Rough figures, taken from calculations and perturbed at random

approximate HSE06 predicts that the vacancy-beryllium pair (V_Al–Be_Al) in aluminium nitride (AlN) (remark: Be_Al–v_Al can rearrange into a lower defect; v_Al can rearrange into a lower defect) has a binding energy (positive if they attract) (Be_Al(-1) + v_Al(-1) → Be_Al–v_Al(-2)) of -0.01 eV.